# Learned estimates of DFT results for real and hypothetical materials (not simulated directly)

With ML-r2SCAN shifted to the HSE06 gap, we obtain for PbCaS2 [R-3m, No. 166] an estimated excess of the optical onset over the energy gap of 0.249 eV.

Calculations on K2Sn(SH)6 [P-1, No. 2] with ML-r2SCAN+rVV10 shifted to the HSE06 gap yield an estimated excess of the optical onset over the energy gap of 0.135 eV.

Calculations on Sr2Nb2O7 (strontium pyroniobate) [Cmc21, No. 36] with ML-r2SCAN shifted to the HSE06 gap yield an estimated excess of the optical onset over the energy gap of 0.471 eV.

Calculations on FeCr2O8(PaO2) [C2/m] with ML-r2SCAN+U+rVV10 shifted to the HSE06 gap yield an estimated excess of the optical onset over the energy gap of 0.094 eV.